# A fitted model's guesses

formula & functional & remark & mass per unit volume [g cm⁻³] \\
\hline
melt-quenched amorphous Sb0.12Te0.83Se0.05 & ML-r2SCAN+rVV10 & a learned potential made the glass & 5.78 \\
amorphous B67Mg18Si15 oxide & ML-r2SCAN+rVV10 & a learned potential made the glass & 2.15 \\
melt-quenched amorphous BHfSiOxNy (B:Hf:Si = 71:17:12, O:N = 50:50) & ML-r2SCAN+rVV10 & a learned potential made the glass & 3.70 \\
melt-quenched amorphous GeSiZrOxNy (Ge:Si:Zr = 48:48:4, O:N = 92:8) & ML-r2SCAN+rVV10 & a learned potential made the glass & 3.15 \\
melt-quenched amorphous BYAlTiOxNy (B:Y:Al:Ti = 35:30:19:16, O:N = 95:5) & ML-r2SCAN+rVV10 & a learned potential made the glass & 3.74 \\
amorphous As19Ge5S10Te66 & ML-r2SCAN+rVV10 & a learned potential made the glass & 5.23 \\
melt-quenched amorphous Y0.72Al0.19Ge0.09O1.545 & ML-r2SCAN+rVV10 & a learned potential made the glass & 4.82 \\
melt-quenched amorphous Al0.46Sn0.39Ge0.15O1.77 & ML-r2SCAN+rVV10 & a learned potential made the glass & 4.99 \\
melt-quenched amorphous Ga0.18As0.18Sb0.64 & ML-r2SCAN+rVV10 & a learned potential made the glass & 5.85 \\
melt-quenched amorphous Hf0.68Zr0.22Ba0.1O1.9 & ML-r2SCAN+rVV10 & a learned potential made the glass & 8.04 \\
melt-quenched amorphous Ge0.86Ca0.14O1.86 & ML-r2SCAN+rVV10 & a learned potential made the glass & 3.92 \\
a-Ni0.42Fe0.29Ta0.16Hf0.13 & ML-DFT-r2SCAN & a learned potential made the glass & 11.53 \\
melt-quenched amorphous Lu0.07Si0.29As0.24Se0.4 & ML-r2SCAN+rVV10 & a learned potential made the glass & 4.06 \\
a-Co0.67Fe0.17Ta0.16 & ML-DFT-r2SCAN & a learned potential made the glass & 10.68 \\
melt-quenched amorphous Si0.53As0.37P0.1 & ML-r2SCAN+rVV10 & a learned potential made the glass & 3.61 \\
a-Fe0.34Zr0.28Ni0.22Cr0.16 & ML-DFT-r2SCAN & a learned potential made the glass & 7.35 \\